Estimates from a network trained on simulations for real and hypothetical materials (not first-principles results)

ML-r2SCAN run on ThCu₅In(001) surface in Pnma, orthorhombic finished: surface energy γ = 1.41 J/m2
ML-r2SCAN run on IrAu13 in C2/m, neutral Ir vacancy, Ir-rich finished: E_f = -0.13 eV